A fitted model's guesses for possibly hypothetical materials (not calculations)

Compound, Space group, Method, Volume per atom [Å³/atom]
Ir2RuO, C2/m, ML-r2SCAN meta-GGA, 13.0